Machine-learning estimates, not calculations

Cmc21 Si2N2O(110) on Fd-3m C(111) | ML-r2SCAN+rVV10 | work of separation 2.63 J m⁻²
MoN(11-20) on top of Nb2AlC(0001) | ML-r2SCAN+rVV10 | work of separation 4.53 J m⁻²
PbSe(110) on top of BAs(110) | ML-r2SCAN+rVV10 | work of separation 0.46 J m⁻²
cubic C(110) on top of TiPtSn(110) | ML-r2SCAN+rVV10 | work of separation 3.77 J m⁻²